Rough figures, taken from calculations and perturbed at random

approximate HSE06 run on HfZrO4 (Pc), La on Hf's site next to a vacancy of O, an ordered alloy finished: ε(-1/-2) referenced to the valence band edge = 4.89 eV
approximate HSE06 run on monoclinic HfO2 (P21/c), first-neighbour pair formed by Sc substituting for Hf and F substituting for O finished: transition level for 0/-1 relative to the VBM = 5.27 eV
approximate HSE06 run on 4H-SiC, N on C's site next to Si on C's site (remark: at or just beyond a band edge in HSE06) finished: thermodynamic +2/+1 level above the valence band = -0.08 eV